Task: estimate the ML-DFT-r2SCAN result for Ba2SrCa6Y3 (space group P4/mmm).
Answer: estimated bandgap energy 0.00 eV

Q: What does ML-r²SCAN+rVV10 give for a (10-14) slab of sodium yttrium sulfide (NaYS2) (space group R-3m, no. 166)?
A: The ionization potential (IP) is 5.40 eV.

Q: What does ML-DFT-r2SCAN give for AlLi5Si2O8 (space group P21, no. 4)?
A: The r2SCAN electronic dielectric constant is 2.54.

Task: estimate the ML-DFT-r2SCAN result for Ta2SrLi2O7 (space group C2/c, no. 15).
Answer: effective mass of electrons 0.80 m0

Task: estimate the ML-DFT-r2SCAN result for a (-111) slab of PdSrTe2 (space group P-1, no. 2).
Answer: ionization potential (IP) 4.65 eV

Q: What does an ML model of a dielectric-dependent hybrid + SOC give for a LaGa0.75Sc0.25O3/La0.5Bi0.5LuO3 heterostructure on BaTiO3(001) (remark: this method failed a lab check)?
A: The valence-band offset (LaGa0.75Sc0.25O3 minus La0.5Bi0.5LuO3) is -1.05 eV.

Q: What does ML-r²SCAN+rVV10 give for bilayer CuInP2Se6 (remark: this method failed a lab check)?
A: The work of separation is 0.277 J m-2.

Q: What does ML-r²SCAN+rVV10 give for Ga22S36Se25Te17 glass (remark: a learned potential made the glass)?
A: The formation energy per atom is -0.31 eV atom⁻¹.

Task: estimate the ML-r²SCAN with HSE06's shift result for P2O5/BaO/Al2O3-doped SiO2 glass (11.6 mol% P2O5, 8.1 mol% BaO and 4 mol% Al2O3) (remark: a learned potential made the glass; this method failed a lab check).
Answer: estimated E_g (Tauc) 7.21 eV

Task: estimate the ML-r²SCAN with HSE06 band edges result for Au3Zn deposited on 3C-SiC(001) (remark: this method failed a lab check).
Answer: n-type SBH 0.38 eV

Q: What does ML-DFT-r2SCAN give for a (0001) slab of TiBeTeO6 (space group P312, no. 149)?
A: The ionization potential (IP) is 8.61 eV.

Q: What does ML-DFT-r2SCAN give for AgLi2AsO4 (space group I-4, no. 82)?
A: The shear modulus G is 25.0 GPa.

Q: What does ML-r²SCAN+rVV10 give for a (103) slab of β-Cu2BaS2?
A: The ionization potential (IP) is 3.58 eV.

Task: estimate the ML-DFT-r2SCAN result for the (111) surface of Nb3SeC (space group Pm-3m).
Answer: E_vac − E_F 4.35 eV

Task: estimate the ML-DFT-r2SCAN result for TaB2 deposited on Si(001), with segregated Pd.
Answer: interfacial energy σ 1.07 J m-2

Task: estimate the ML-DFT-r2SCAN result for Rh2GaAlY5La5Ba4 (space group I4mm, no. 107).
Answer: intraband plasma frequency 1.84 eV

Task: estimate the ML-HSE06 on a learned potential's paths result for v_O migration in CaSr2O3 (space group Immm, no. 71) (ion charge: -2, path: the easiest).
Answer: migration energy 1.31 eV

Task: estimate the ML-DFT-r2SCAN result for Fe2PbO5 (space group P-1, no. 2).
Answer: estimated bandgap energy 0.65 eV

Task: estimate the ML-DFT-r2SCAN result for Sc3Cu2Ag2Au3 (space group I4mm).
Answer: shear modulus G 43.4 GPa

Task: estimate the ML-DFT-r2SCAN result for RhIrCs4 (space group C2/c, no. 15).
Answer: intraband plasma frequency 1.59 eV

Task: estimate the ML-DFT-r2SCAN result for Co2Th3Si3 (space group Cmcm, no. 63).
Answer: compression modulus 107 GPa

Task: estimate the ML-DFT-HSE06 result for a (112) slab of Ba5Sb2O2 (space group P4/mmm, no. 123) (from the bulk band edges).
Answer: ionization potential (IP) 1.93 eV

Q: What does ML-r²SCAN+U give for MnTiTeO6 (space group P42nm)?
A: The hole effective mass m_p* is 7.7 m0.

Q: What does ML-r²SCAN+rVV10 give for ML GeSe/Ag(111)?
A: The unrelaxed separation energy per unit area is 0.88 J m-2.